Within ML-HSE06+SOC, In0.5Al0.1875Ga0.3125As/AlSb on InP(001) (remark: this method failed a lab check) is found to have a conduction band offset ΔE$_{c}$ (positive if lower in the first layer) of 0.69 eV.

Within ML-HSE06+SOC, the GaSb/MgSe$_{0.25}$Te$_{0.75}$ interface, coherently strained to (001)-oriented Zn$_{0.375}$Cd$_{0.625}$Se (remark: this method failed a lab check) is found to have a conduction band offset ΔE$_{c}$ (positive if lower in the first layer) of 0.32 eV.

the In$_{0.25}$Ga$_{0.75}$As$_{0.75}$Sb$_{0.25}$/Hg$_{0.625}$Cd$_{0.375}$S$_{0.875}$Se$_{0.125}$ interface, coherently strained to (110)-oriented GaSb was studied in ML-HSE06+SOC (remark: this method failed a lab check), where its conduction band offset ΔE$_{c}$ (positive if lower in the first layer) equals -0.31 eV.

Within ML-HSE06+SOC, the Mg$_{0.1875}$Zn$_{0.8125}$O/In$_{0.0625}$Ga$_{0.9375}$N interface, coherently strained to (0001)-oriented GaN (remark: this method failed a lab check) is found to have a conduction band offset ΔE$_{c}$ (positive if lower in the first layer) of -0.08 eV.

Within ML-HSE06+SOC, the In$_{0.375}$Ga$_{0.625}$As$_{0.5625}$Sb$_{0.4375}$/In$_{0.625}$Ga$_{0.375}$As$_{0.6875}$Sb$_{0.3125}$ interface, coherently strained to (001)-oriented InP (remark: this method failed a lab check) is found to have a conduction band offset ΔE$_{c}$ (positive if lower in the first layer) of -0.21 eV.

Within ML-HSE06+SOC, the GaAs$_{0.125}$P$_{0.625}$Sb$_{0.25}$/In$_{0.3125}$Ga$_{0.6875}$As$_{0.5}$P$_{0.5}$ interface, coherently strained to (001)-oriented GaAs (remark: this method failed a lab check) is found to have a conduction band offset ΔE$_{c}$ (positive if lower in the first layer) of -0.32 eV.

Within ML-HSE06+SOC, In0.125Al0.625Ga0.25As0.4375P0.5625/In0.5Al0.5As on GaAs(001) (remark: this method failed a lab check) is found to have a conduction band offset ΔE$_{c}$ (positive if lower in the first layer) of 0.01 eV.

Within ML-HSE06+SOC, the Si$_{0.875}$Ge$_{0.125}$/Si$_{0.625}$Ge$_{0.25}$Sn$_{0.125}$ interface, coherently strained to (001)-oriented Si (remark: this method failed a lab check) is found to have a conduction band offset ΔE$_{c}$ (positive if lower in the first layer) of 0.01 eV.